Surrogate-model predictions

compound; theory; remark; W_sep [J m⁻²]
IrSi (011) (Pnma)/Ti (0001) (P6_3/mmc) junction; surrogate r2SCAN+rVV10; -; 4.7
TiSb2 (110) (I4/mcm)/PdSb2 (100) (Pa-3) junction; surrogate r2SCAN+rVV10; -; 1.4
Pm-3m YZn(100) on R-3m Ba3V2O8(0001); surrogate r2SCAN+rVV10; this method failed a lab check: work of separation; 0.6
MoN (11-20) (P6_3mc)/VTc (111) (Pm-3m) junction; surrogate r2SCAN+rVV10; -; 4.5
La (001)/TiSi2 (010) (C54 type) interface; surrogate r2SCAN+rVV10; this method has passed no lab check, and failed one on pairs that react; 2.8
CrB (111) (Cmcm)/LiI (110) (Fm-3m) junction; surrogate r2SCAN+rVV10; this method failed a lab check: work of separation; 0.5
PtCoO2 (01-12) (R-3m)/Fe3O4 (100) (Fd-3m) junction; surrogate r2SCAN+rVV10; -; 2.4
Fm-3m ThP(100) on Pm-3m RbGeI3(100); surrogate r2SCAN+rVV10; this method failed a lab check: work of separation; 0.7
MoSi2 (001) (I4/mmm)/Ti4O5 (100) (I4/m) junction; surrogate r2SCAN+rVV10; -; 2.7
P-3m1 HfTe2(0001) on Pnma NiGe(011); surrogate r2SCAN+rVV10; -; 0.5
Ta2AlC (0001) (P6_3/mmc)/InTaO4 (110) (P2/c) junction; surrogate r2SCAN+rVV10; this method failed a lab check: work of separation; 2.6
In (001) (I4/mmm)/BN (0001) (P6_3/mmc) junction; surrogate r2SCAN+rVV10; this method failed a lab check: work of separation; 0.3